Compound  Space group  Case  Method  Remark  Result
non-crystalline Si–Y–B–O (26.4 at.% Si, 6.6 at.% Y, 1.7 at.% B and 65.3 at.% O)  -  -  ML-r2SCAN+rVV10  a learned potential made the glass  density 2.81 g/cm3
triclinic Mn$_3$CsSe$_4$(011) surface  P$\bar{1}$  -  ML-r2SCAN+rVV10  -  ionization energy 4.41 eV
non-crystalline SiSbSe (atomic ratio Si:Sb:Se = 11:10:79)  -  -  ML-DFT-HSE06  a learned potential made the glass  predicted electronic band gap ignoring tail states 2.06 eV
GdSi–4H-SiC(0001) interface  -  -  ML-DFT-r2SCAN  -  interface energy per unit area 1.94 J m⁻²
amorphous Nb48Te31Bi21 oxide  -  -  ML-DFT-r2SCAN  a learned potential made the glass  zero-frequency dielectric constant 26.2
monoclinic InTlLi$_2$Br$_6$  P2$_1$  -  ML-r2SCAN+rVV10  -  hole effective mass m$_p$* 2.10 m_e
tetragonal NiRbFr$_2$F$_6$  I4/mmm  -  ML-DFT-HSE06  -  predicted electronic band gap 3.04 eV
trigonal PbKRbCl$_6$  P312  -  ML-r2SCAN+rVV10  -  E$_{form}$ -1.55 eV atom⁻¹
CuAuTa2Se5  P2/m  (111) surface  ML-r2SCAN+rVV10  -  work function Φ 5.04 eV
Dy2(CN2)3  R-3c  (12-32) surface, from the bulk band edges  ML-DFT-HSE06  4f levels left out  ionization energy 7.37 eV
MgSe$_{0.5625}$S$_{0.4375}$/Al$_{0.3125}$In$_{0.6875}$As heterojunction, (001) orientation, at the in-plane lattice constant of InP  -  -  ML-HSE06+SOC  this method failed a lab check  CBO (In$_{0.6875}$Al$_{0.3125}$As relative to MgS$_{0.4375}$Se$_{0.5625}$) -0.78 eV
K2MgH4  I4/mmm  Mn on Mg's site  ML-r2SCAN with HSE06 band edges  further charges may be stable  trap level E$_t$ − E$_v$ (0/-1) 4.57 eV
cubic K$_3$OBr  Pm$\bar{3}$m  Br$_\text{i}$  ML-r2SCAN+rVV10 with HSE06 band edges  further charges may be stable  trap level E$_t$ − E$_v$ (0/-1) 0.84 eV
monolayer Sb$_2$Te$_3$/Zn(10$\bar{1}$0) interface  -  -  ML-r2SCAN+rVV10  -  unrelaxed interfacial cleavage energy 0.45 J m⁻²
Ta(110) on W5Si3(101) (W5Si3 structure)  -  -  ML-r2SCAN+rVV10  this method failed a lab check  separation work 4.92 J m⁻²
orthorhombic CoFeZr(101) surface  P2$_1$2$_1$2  -  ML-DFT-r2SCAN  -  E$_{surf}$ 2.30 J m⁻²